Interstitial Na in NaH4F5 (space group I41/a) (in the growth that favours it most) was studied in ML-r2SCAN with HSE06 band edges (remark: further charges may be stable), where its formation energy (EF = Eg/2) equals 0.58 eV.
Mg3Hf4Co4Cu3Sb7 (space group Imm2, No. 44) was studied in ML-r²SCAN, where its modulus of elasticity in shear equals 70 GPa.
Within ML-r2SCAN+rVV10, gallium(III) sulfide (space group Pmn2_1, No. 31) is found to have a K0 of 35.6 GPa.
Within ML-HSE06, BaCoTeO5 (space group R-3m) is found to have a ΔEf of -1.67 eV atom⁻¹.
Within ML-GW (G0W0 from r2SCAN), K2HgZn2Br6 (space group P-1, No. 2) is found to have an estimated energy gap of 5.33 eV.
Within ML-r²SCAN, BaBeF4 (space group Cmcm) (at 300 K) is found to have a lattice contribution to thermal conductivity in the isotopically pure limit of 1.53 W/m-K.
The Nb–Se antisite pair in Nb3Se4 (space group Cmmm, No. 65) (charge: 0) was studied in ML-r²SCAN, where its energy cost of swapping two nearby atoms equals 6.01 eV.
Within ML-r2SCAN+rVV10 with HSE06 band edges, Pnma SrRuO3(101) on I4/mmm Ba4Sb2O(001) (remark: this method failed a lab check) is found to have an Ec − EF at the interface of 1.02 eV.
Within ML-r²SCAN, Ca3CrSb3 (space group C2/m) is found to have an estimated energy gap of 0.00 eV.
Pnma SrSnO3(101) on Fm-3m LaSb(100) was studied in ML-r2SCAN+rVV10 (remark: this method failed a lab check), where its W_sep equals 1.71 J m⁻².
Within ML-r²SCAN, an amorphous SiO2/HfO2 stack with an oxide layer whose cations are 75% zirconium and 25% bismuth (remark: a learned potential made the glass; this method failed a lab check; the HfO2 is largely crystalline) is found to have a shift in threshold voltage of -0.282 V.
Within ML-r2SCAN+rVV10, Cu2CdGeTe4 (space group P1) is found to have a ΔEf of -0.19 eV atom⁻¹.